Rough figures, taken from calculations and perturbed at random

formula  case  theory  result
baddeleyite (ZrO2)  Nb occupying one Zr site paired with Hf at a site normally held by Zr at nearest-neighbour distance  approximate HSE06  binding energy (positive if they attract) (between neutral defects) -0.01 eV
diamond cubic Si  complex of Sb substituting for Si and In on the Si sublattice at nearest-neighbour separation  approximate HSE06  binding energy (positive if they attract) (In_Si(-1) + Sb_Si(+1) → In_Si–Sb_Si(0)) 0.45 eV
α-Al2O3  nearest-neighbour configuration of the H interstitial and the O monovacancy  approximate HSE06  binding energy of the complex formed via v_O(0) + H_i(-1) → v_O–H_i(-1) 0.43 eV
4H-SiC  nearest-neighbor pair of substitutional P on the C sublattice and substitutional Al on the Si sublattice  approximate HSE06  stabilization energy of the pair in Al_Si(-1) + P_C(+1) → Al_Si–P_C(0) 0.62 eV